{"compound": "orthorhombic BaPd(010) deposited on cubic PbSe(100)", "method": "ML-r2SCAN+rVV10", "shortest interatomic distance across the interface [Å]": 2.87}
{"compound": "hexagonal Mg(10-11) deposited on hexagonal Ti2GaC(0001)", "method": "ML-r2SCAN+rVV10", "shortest interatomic distance across the interface [Å]": 2.83}
{"compound": "P63mc BeO(10-10) on I-42d CuInSe2(101)", "method": "ML-r2SCAN+rVV10", "shortest interatomic distance across the interface [Å]": 2.27}
{"compound": "Fm-3m Al(111) on F-43m GaAs(110)", "method": "ML-r2SCAN+rVV10", "shortest interatomic distance across the interface [Å]": 2.51}
{"compound": "cubic Fe(100) deposited on PbFCl-type CaHBr(001)", "method": "ML-r2SCAN+rVV10", "shortest interatomic distance across the interface [Å]": 2.76}
{"compound": "TiO2(100) [P4_2/mnm] deposited on trigonal TiS2(0001), lattice match 2", "method": "ML-r2SCAN+rVV10", "shortest interatomic distance across the interface [Å]": 3.02}
{"compound": "rhombohedral AgScO2(01-12) deposited on bcc Na(111), lattice match 4", "method": "ML-r2SCAN+rVV10", "shortest interatomic distance across the interface [Å]": 2.18}
{"compound": "hexagonal TaSi2(0001) deposited on cubic PbSe(110)", "method": "ML-r2SCAN+rVV10", "shortest interatomic distance across the interface [Å]": 2.50}
{"compound": "tetragonal TaAs(103) deposited on trigonal Sm2O2S(0001)", "method": "ML-r2SCAN+rVV10", "shortest interatomic distance across the interface [Å]": 1.95}
{"compound": "trigonal TiSe2(0001) deposited on cubic NdSe(100)", "method": "ML-r2SCAN+rVV10", "shortest interatomic distance across the interface [Å]": 2.88}
{"compound": "hexagonal LaGa2(0001) deposited on MAX-phase Ti2GaN(10-10)", "method": "ML-r2SCAN+rVV10", "shortest interatomic distance across the interface [Å]": 2.57}
{"compound": "P-3m1 TiTe2(0001) on R-3c Ga2O3(01-12)", "method": "ML-r2SCAN+rVV10", "shortest interatomic distance across the interface [Å]": 3.03}
{"compound": "L12 VIr3(110) deposited on cubic TlBr(110)", "method": "ML-r2SCAN+rVV10", "shortest interatomic distance across the interface [Å]": 2.52}
{"compound": "Fdd2 Sr3P4(100) on Fm-3m TiC(100)", "method": "ML-r2SCAN+rVV10", "shortest interatomic distance across the interface [Å]": 2.27}
{"compound": "tetragonal ThOTe(001) deposited on rock-salt CdO(100)", "method": "ML-r2SCAN+rVV10", "shortest interatomic distance across the interface [Å]": 3.18}
{"compound": "F-43m LuNiSb(110) on Pm-3m BaSnO3(100)", "method": "ML-r2SCAN+rVV10", "shortest interatomic distance across the interface [Å]": 2.07}
{"compound": "tetragonal LuPO4(110) deposited on cubic CaO(100)", "method": "ML-r2SCAN+rVV10", "shortest interatomic distance across the interface [Å]": 2.17}
{"compound": "tetragonal Sn(110) deposited on orthorhombic Ag3Sn(001)", "method": "ML-r2SCAN+rVV10", "shortest interatomic distance across the interface [Å]": 2.81}
{"compound": "P63/mmc Re(10-10) on Pm-3m HoRh(111)", "method": "ML-r2SCAN+rVV10", "shortest interatomic distance across the interface [Å]": 2.53}
{"compound": "R-3m RbLaS2(0001) on P-3c1 Mg4Nb2O9(0001)", "method": "ML-r2SCAN+rVV10", "shortest interatomic distance across the interface [Å]": 2.57}
{"compound": "orthorhombic RuAs2(010) deposited on rhombohedral CuGaO2(01-12)", "method": "ML-r2SCAN+rVV10", "shortest interatomic distance across the interface [Å]": 2.32}
{"compound": "α2-Ti3Al(10-10) deposited on cubic SrTe(100)", "method": "ML-r2SCAN+rVV10", "shortest interatomic distance across the interface [Å]": 2.84}
{"compound": "Fm-3m PbSe(100) on I-42d MgGeP2(001)", "method": "ML-r2SCAN+rVV10", "shortest interatomic distance across the interface [Å]": 2.41}
{"compound": "orthorhombic MgTi2O5(001) deposited on antifluorite Mg2Si(111)", "method": "ML-r2SCAN+rVV10", "shortest interatomic distance across the interface [Å]": 1.96}